# A fitted model's guesses (not first-principles results)

## Hf₃NiRh₂Mg₃ [P6̄2m, #189]
ML-r2SCAN results
permittivity at 633 nm (ε1): -2.1

## IrAlGa₄ [I4/mcm, #140]
ML-r2SCAN results
permittivity at 633 nm (ε1): 7.3

## Al₁₁IrPd₁₅Pt₃ [Pmma, #51]
ML-r2SCAN results
permittivity at 633 nm (ε1): -7.1

## ThRh₄Zn₃ [R3̄m, #166]
ML-r2SCAN results
permittivity at 633 nm (ε1): 0.0

## SrPtAlPb₂ [I4̄m2, #119]
ML-r2SCAN results
permittivity at 633 nm (ε1): 0.1

## CaAu2BiAs [P21/m]
ML-r2SCAN+rVV10 results
permittivity at 633 nm (ε1): 6.1

## Y6SnGe2O3 [C2/m]
ML-r2SCAN+rVV10 results
permittivity at 633 nm (ε1): 4.7

## MgPt₄Si₁₂ [Im3̄, #204]
ML-r2SCAN results
permittivity at 633 nm (ε1): -3.1